A machine-learned model estimated all of the following values to approximate the stated functional; they are not calculations or measurements. Some random noise has been added.

System: the H-on-O substitution immediately neighbouring a single Fe interstitial in GeO2 (P42/mnm); functional: ML-predicted HSE06; neutral-state binding energy: 2.4 eV.
Checked the ML-predicted HSE06 defect-pair binding energy for Nb at a site normally held by Zn and O substituting for Se side by side in zinc-blende ZnSe (remark: all defects neutral) and got 1.7 eV.
For one Sr atom in place of a host Si atom next to substitutional Cr on the Si site in Si2N2O, we find the ML-predicted HSE06 binding energy (energy released when two neutral defects form a neutral pair) to be 2.09 eV.
Property: binding energy (separated minus paired, all defects neutral); system: a pair of adjacent defects in SiO2 comprising a single Hf interstitial and a single Ag interstitial; ML-predicted HSE06 value: 1.3 eV.
In this work, the pairwise binding energy for an interstitial Pd atom immediately neighbouring an interstitial Ti atom in zinc-blende GaP (remark: all defects neutral) at the ML-predicted HSE06 level is about 1.1 eV.
Turning to zinc-blende BAs with Hf at an interstitial site sitting right next to one Mo atom in an interstitial position, the ML-predicted HSE06 binding energy (drop in energy from two distant neutral defects to one neutral pair) amounts to 1.3 eV.
ML-predicted HSE06 predicts the pair stabilization energy (energy saved by combining two neutral defects into a neutral complex) for a defect pair in InGaAs2 with Co at an interstitial site next to a single F interstitial to be 0.6 eV.
We consider tetragonal SrTiO3 containing Cd occupying one Ti site and Ag at an interstitial site as nearest neighbours, for which the ML-predicted HSE06 pair binding energy (neutral charge states, negative if unbound) is 3.3 eV.
